Predictions of a model fitted to DFT for known or invented materials (not simulated directly)

ML-r²SCAN gives Y4Sn5As8 (Amm2) a Drude plasma energy ħΩ_p of 3.77 eV.

ML-r2SCAN+rVV10 gives Y3P2Se (Immm) a Drude plasma energy ħΩ_p of 4.27 eV.

ML-r²SCAN predicts that Sr2NiCuP2 (Cm) has a Drude plasma energy ħΩ_p of 2.72 eV.

ML-r²SCAN gives Co3Pd2 (I4/mmm) a Drude plasma energy ħΩ_p of 6.47 eV.

ML-r²SCAN predicts that Sr2GdMgIn3Sn2 (I4/mmm) has a r2SCAN plasma frequency of 3.24 eV.

ML-r2SCAN+rVV10 gives Si2Ge2Te3Mo4Pt2 (P2/m) a Drude plasma energy ħΩ_p of 2.24 eV.

ML-r²SCAN predicts that intermetallic Fe2CoPd5 (Pbam) has a Drude plasma energy ħΩ_p of 5.28 eV.

ML-r²SCAN gives Zr4Ge3Sn (Pm) a Drude plasma energy ħΩ_p of 2.30 eV.

ML-r²SCAN gives intermetallic Sr8Ag2In (C2/m) a Drude plasma energy ħΩ_p of 1.88 eV.

ML-r²SCAN predicts that BaCaMg2Al2 (P-3m1) has a Drude plasma energy ħΩ_p of 3.25 eV.

ML-r²SCAN predicts that intermetallic Sr2Ag5Pt12 (R-3m) has a Drude plasma energy ħΩ_p of 3.38 eV.

ML-r2SCAN+rVV10 predicts that La5O7 (lanthanum oxide) (C2/m) has a Drude plasma energy ħΩ_p of 1.81 eV.

ML-r²SCAN gives Nb2Fe15Se19S4 (R-3m) a Drude plasma energy ħΩ_p of 0.89 eV.

ML-r²SCAN gives intermetallic La2Ni4InMn3 (P-4m2) a Drude plasma energy ħΩ_p of 2.76 eV.

ML-r²SCAN gives Ba2Au3CaGe4 (barium gold calcium germanide) (P-4m2) a Drude plasma energy ħΩ_p of 3.51 eV.

ML-r²SCAN predicts that MgPaV3S8 (magnesium protactinium vanadium sulfide) (R3m) has a Drude plasma energy ħΩ_p of 0.30 eV.